Rough figures, taken from calculations and perturbed at random

Calculations on sulfur on the oxygen site in alpha-quartz silicon(IV) oxide (P3_221) with approximate HSE (remark: at or just beyond a band edge in HSE06) yield an E(0/-) - E_VBM of 8.33 eV.
Calculations on chlorine on the oxygen site neighboring magnesium on the copper site in cuprite red copper oxide with approximate HSE (remark: Cl_O–Mg_Cu can rearrange into a lower defect) yield an E(2+/+) - E_VBM of 0.89 eV.
Calculations on boron on the silicon site neighboring the silicon vacancy in β-carborundum with approximate HSE (remark: B_Si–v_Si(+1) can rearrange into a lower defect; B_Si–v_Si(0) can rearrange into a lower defect; B_Si–v_Si can rearrange into a lower defect; at or just beyond a band edge in HSE06) yield an E(+/0) - E_VBM of -0.14 eV.
With approximate HSE, we obtain for substitutional bismuth neighboring a native silicon interstitial in elemental silicon an E(+/0) - E_VBM of 0.56 eV.